A fitted model's guesses for known or invented materials.

At the ML-r2SCAN level, SmTm9Bi2Pt2Sn7Ge2IrO42 [C2/m] (temperature: 300) shows a direction-averaged phonon thermal conductivity of the isotopically pure crystal at 300 K from the Boltzmann transport equation with r2SCAN of 3.0 W/m-K.
According to ML-r2SCAN, Pt2MnGa [P4/mmm] has a plasma frequency of 4.2 eV.
According to ML-HSE06 + spin-orbit coupling, a Ga0.375In0.625As/Al0.5Ga0.5As0.375Sb0.625 heterostructure, coherently strained to (001)-oriented In0.5Al0.5As0.5P0.5 (remark: this method failed a lab check) has a VBO (In0.625Ga0.375As − Al0.5Ga0.5As0.375Sb0.625) of -0.3 eV.
At the ML-r²SCAN+rVV10 level, Sn0.61Ga0.25Ta0.14O1.945 glass (remark: a learned potential made the glass) shows a Young's modulus E of 125 GPa.
According to ML-r2SCAN, the (10-10) surface of CaNi5H7 [P63mc, #186] has a surface energy σ of 1.0 J m-2.
At the ML-r²SCAN+U and HSE06 level, CsKU2O7 [P4/mmm, #123] shows a high-frequency dielectric constant of 3.6.
According to ML-r2SCAN, Ba4Rh [Cmce, #64] has a formation energy of -0.2 eV per atom.
According to ML-r2SCAN, the (0001) surface of Mg3B20 [R3m, #160] has a surface energy σ of 2.3 J m-2.